A fitted model's guesses for known or invented materials.

ML-r2SCAN meta-GGA run on Cs4Te3SeO2 [Pm, no. 6] finished: electronic permittivity by r2SCAN = 4.67
ML-r2SCAN with HSE06 band edges run on C12H15ClN4O3 [P-1, no. 2], nitrogen-site vacancy, at the chemical potential limit most favorable to the defect (remark: further charges may be stable) finished: formation energy with Fermi level in mid gap = 1.44 eV